Estimated by a model fitted to DFT

According to ML-estimated r2SCAN+rVV10, R-3m RbHoS2(0001) on I4/mmm Sm2O2Te(101) has a work of separation of 0.75 J/m².
At the ML-estimated r2SCAN+rVV10 level, LuRh2 (100)/YTaO4 (001) (remark: this method failed a lab check: work of separation) shows a work of separation of 1.93 J/m².
According to ML-estimated r2SCAN+rVV10, Ta2C (10-10)/ScPt (110) has a work of separation of 3.65 J/m².
According to ML-estimated r2SCAN+rVV10, WC (10-11)/YRh2 (100) has a work of separation of 3.86 J/m².
At the ML-estimated r2SCAN+rVV10 level, Ti2AlC (0001)/hexagonal MoS2 (0001) (remark: this method failed a lab check: work of separation) shows a work of separation of 3.19 J/m².
At the ML-estimated r2SCAN+rVV10 level, Ta2Te3 (20-1)/Sr2SnS4 (100) (remark: this method failed a lab check: work of separation) shows a work of separation of 0.34 J/m².
At the ML-estimated r2SCAN+rVV10 level, CoSi (100)/BaHCl (001) (remark: this method failed a lab check: work of separation) shows a work of separation of 0.77 J/m².
According to ML-estimated r2SCAN+rVV10, Nb2GaC (10-10)/YVO4 (100) (remark: this method failed a lab check: work of separation) has a work of separation of 0.79 J/m².
At the ML-estimated r2SCAN+rVV10 level, BiI3 (0001)/Ar (111) shows a work of separation of 0.12 J/m².
At the ML-estimated r2SCAN+rVV10 level, TmTl (100)/GaSb (110) (remark: this method failed a lab check: work of separation) shows a work of separation of 2.08 J/m².
According to ML-estimated r2SCAN+rVV10, Au (111)/NbIr (100) has a work of separation of 3.68 J/m².
According to ML-estimated r2SCAN+rVV10, ErAs (100)/monoclinic MoO2 (010) has a work of separation of 1.3 J/m².
According to ML-estimated r2SCAN+rVV10, V3Ge (100)/SiO2 (001) [P41212] (remark: this method failed a lab check: work of separation) has a work of separation of 3.19 J/m².
According to ML-estimated r2SCAN+rVV10, MgH2 (110)/Ta2O5 (110) has a work of separation of 0.84 J/m².
According to ML-estimated r2SCAN+rVV10, Pm-3m VTc(110) on Fd-3m C(111) (remark: this method failed a lab check: work of separation) has a work of separation of 5.7 J/m².
According to ML-estimated r2SCAN+rVV10, P6/mmm CoSn(10-10) on P63/mmc PtSn(10-10) has a work of separation of 2.83 J/m².